Estimates, from a fitted model

Columns: ML-estimated total thermal conductivity [W/m·K]; ML-estimated Debye temperature θ_D [K]
Sm$_{2}$GeS$_{5}$ is 1.4 294
MgSiN2Yb0.0196Sm0.0004O0.03 is 19 868
HLa(MoS$_{4}$)$_{2}$ is 1.5 226
Fe$_{6}$Ni$_{3}$Mo$_{2}$O$_{16}$ is 3.6 451
CoSbSCl$_{2}$ is 1.2 216
Al$_{0.87}$B$_{0.13}$N is 11 936
ScSiSe$_{3}$ is 3.6 229
AgGaSO is 1.2 250
Ta2NiS6 is 8 261
CdGaAsS is 6.5 270
KSbSe3 [Pnma] is 0.9 155
CaGeP$_{0.2}$As$_{1.8}$ is 2.4 256
Ba$_{0.01}$Ca$_{0.99}$TiS$_{3}$ is 0.9 366
Zn$_{0.75}$Cd$_{0.25}$Te [F$\bar{4}$3m] is 3.7 204
BaPtSi$_{2.82}$Sn$_{0.18}$ is 20 341
NaGa(GeSe$_{3}$)$_{2}$ is 0.9 197
Zn$_{0.92}$Be$_{0.08}$Se is 6.0 282
ZrZn$_{6}$As$_{4}$Br$_{6}$ is 1.4 200
Sr$_{6}$PdO$_{8}$ is 2.8 408
TlCaF$_{3}$ is 1.4 263
PbS2 is 1.5 206
EuCuSn is 3.9 245
Rb$_{3}$Bi$_{2}$I$_{6}$F$_{3}$ is 0.31 123
Bi$_{2}$Ho$_{6}$Sr is 2.4 187